crystal, symmetry, method, remark, highest zone-center phonon frequency [cm-1]
SrHg3Ti4O12, "Im-3, No. 204", ML-r²SCANh, without LO-TO splitting, 734
Cu2C3Se2, "P21/m, No. 11", ML-r2SCAN meta-GGA, without LO-TO splitting, 1534
Ce2V3Co9Cu6O32, C2, ML-r²SCAN+U, without LO-TO splitting, 831
AgGeF3, "P213, No. 198", ML-r2SCAN meta-GGA, without LO-TO splitting, 544
CaPd2Ga2, "P4/nmm, No. 129", ML-r2SCAN meta-GGA, without LO-TO splitting, 226
Tl15As4P3Se9S2, "Pmm2, No. 25", ML-r2SCAN meta-GGA, without LO-TO splitting, 414
NaGaN2H6, "P21/c, No. 14", ML-r2SCAN meta-GGA, without LO-TO splitting, 3426
clinosafflorite (cobalt diarsenide), -, ML-r2SCAN meta-GGA, without LO-TO splitting, 325
SrTmCuS3, "Cmcm, No. 63", ML-r2SCAN meta-GGA, without LO-TO splitting, 306
CaCu3Ru4O12, Im-3, ML-r2SCAN meta-GGA, without LO-TO splitting, 622
In4AgBi4AsSe13, I4/mmm, ML-r²SCAN+rVV10, without LO-TO splitting, 217
MgGaHfN3, "P21/c, No. 14", ML-r2SCAN meta-GGA, without LO-TO splitting, 733